film of CaCu5-type ThIr5 (0001) on perovskite GdGaO3 (110) by ML-r2SCAN+rVV10 (remark: this method failed a lab check) -> separation work 2.3 J m⁻²
film of C49 ZrSi2 (021) on orthorhombic BaGeO3 (001) by ML-r2SCAN+rVV10 (remark: this method failed a lab check) -> separation work 0.7 J m⁻²
film of tetragonal CuGaSe2 (101) on rhombohedral TlBiS2 (0001), lattice match 2 by ML-r2SCAN+rVV10 (remark: this method failed a lab check) -> separation work 0.3 J m⁻²
Fm-3m HoTe(100) on P-31c Ti6O(0001) by ML-r2SCAN+rVV10 (remark: this method failed a lab check) -> separation work 2.1 J m⁻²